Surrogate-model predictions

1. 4H-SiC, complex of silicon-site selenium and silicon-site gallium (SeSi–GaSi): ML-predicted HSE06 hybrid DFT binding energy (positive if they attract) (Ga_Si(-1) + Se_Si(0) → Ga_Si–Se_Si(-1)) 0.13 eV
2. In1 P1, complex of interstitial phosphorus and indium-site zinc (P_i–Zn_In): ML-estimated HSE06 hybrid DFT binding energy (positive if they attract) (Fermi level at mid-gap) 0.88 eV
3. alpha-quartz SiO2 [P3221], B on Si's site next to Li on Si's site: ML-predicted HSE06 hybrid DFT (remark: shallow levels aren't counted) transition level above valence band (-1/-2) 3.58 eV
4. Si, complex of vanadium in an interstitial position and a substitutional antimony impurity: estimated HSE06 hybrid DFT (remark: shallow levels aren't counted) transition level above valence band (+2/+1) 0.63 eV
5. Ca1 F2 [Fm-3m, cubic], complex of calcium-site silicon and calcium-site aluminum (SiCa–AlCa): ML-HSE06 hybrid DFT (remark: shallow levels aren't counted) transition level above valence band (+1/-1) 7.96 eV
6. beta-Si3N4 [P63/m, hexagonal], complex of beryllium in an interstitial position and silicon-site boron (Be_i–B_Si): ML-estimated HSE06 hybrid DFT (remark: shallow levels aren't counted) transition level above valence band (+1/-1) 4.23 eV
7. Te1 Zn1, complex of hydrogen in an interstitial position and tellurium-site chlorine (H_i–Cl_Te): ML-predicted HSE06 hybrid DFT binding energy (positive if they attract) (between neutral defects) 3.3 eV
8. cubic Y2O3, complex of potassium in an interstitial position and iron in an interstitial position (K_i–Fe_i): estimated HSE06 hybrid DFT (remark: shallow levels aren't counted) transition level above valence band (+2/+1) 3.45 eV
9. antiferrodistortive SrTiO3, complex of oxygen-site silicon and titanium-site hafnium (SiO–HfTi): surrogate HSE06 hybrid DFT binding energy (positive if they attract) (Hf_Ti(0) + Si_O(-1) → Hf_Ti–Si_O(-1)) -0.19 eV
10. zinc-blende SiGe [F-43m, cubic], complex of germanium-site vanadium and germanium-site arsenic, an ordered alloy: ML-predicted HSE06 hybrid DFT (remark: shallow levels aren't counted) transition level above valence band (+2/0) 0.21 eV
11. C [Fd-3m, cubic], complex of chromium in an interstitial position and a substitutional boron impurity (Cr_i–B_C): estimated HSE06 hybrid DFT binding energy (positive if they attract) (B_C(-1) + Cr_i(0) → B_C–Cr_i(-1)) 0.57 eV
12. Ga1 N1, complex of gallium-site strontium and gallium-site beryllium (SrGa–BeGa): ML-HSE06 hybrid DFT binding energy (positive if they attract) (Be_Ga(0) + Sr_Ga(0) → Be_Ga–Sr_Ga(0)) 1.27 eV
13. monoclinic HfO2, complex of chromium in an interstitial position and hafnium-site strontium (Cr_i–Sr_Hf): ML-estimated HSE06 hybrid DFT binding energy (positive if they attract) (Sr_Hf(-2) + Cr_i(+3) → Sr_Hf–Cr_i(+1)) 1.94 eV
14. Ga1 P1, interstitial vanadium diffusion, doubly positive: surrogate r2SCAN meta-GGA migration barrier 1.51 eV
15. Hf1 O4 Zr1 [Pc, monoclinic], complex of lithium in an interstitial position and lithium in an interstitial position (Li_i–Li_i), an ordered alloy: ML-estimated HSE06 hybrid DFT binding energy (positive if they attract) (Fermi level at the host's own trapped hole's level) -0.07 eV
16. As1 Ga1, complex of gallium-site strontium and gallium-site boron (SrGa–BGa): ML-HSE06 hybrid DFT binding energy (positive if they attract) (B_Ga(0) + Sr_Ga(-1) → B_Ga–Sr_Ga(-1)) 0.34 eV
17. wurtzite BeO [P63mc, hexagonal], complex of cobalt in an interstitial position and beryllium-site boron (Co_i–B_Be): estimated HSE06 hybrid DFT (remark: shallow levels aren't counted) transition level above valence band (-3/-4) 8.9 eV
18. sapphire (Al2O3), complex of vanadium in an interstitial position and an aluminum vacancy: ML-predicted HSE06 hybrid DFT (remark: shallow levels aren't counted) transition level above valence band (+3/+2) 0.01 eV
19. InGaZnO4 [P2/m], vacancy of Ga next to a vacancy of In, an ordered alloy: ML-HSE06 hybrid DFT (remark: shallow levels aren't counted) transition level above valence band (0/-2) 1.48 eV
20. Al1 N1, complex of hydrogen in an interstitial position and aluminum-site niobium (H_i–Nb_Al): surrogate HSE06 hybrid DFT (remark: shallow levels aren't counted) transition level above valence band (+3/+1) 1.62 eV
21. rhombohedral LaAlO3, interstitial vanadium diffusion, triply positive: ML-predicted HSE06 hybrid DFT migration barrier 2.15 eV
22. Ga1 Sb1, complex of gallium-site zinc and gallium-site indium (ZnGa–InGa): ML-HSE06 hybrid DFT binding energy (positive if they attract) (Fermi level at mid-gap) -0.02 eV
23. cubic Sc2O3 [Ia-3, cubic], complex of beryllium in an interstitial position and an oxygen vacancy (Be_i–V_O): ML-predicted HSE06 hybrid DFT binding energy (positive if they attract) (v_O(0) + Be_i(+1) → v_O–Be_i(+1)) 1.6 eV
24. CuAu-type InGaAs2, complex of gallium-site magnesium and indium-site silver (MgGa–AgIn), an ordered alloy: estimated HSE06 hybrid DFT (remark: shallow levels aren't counted) transition level above valence band (0/-1) 0.09 eV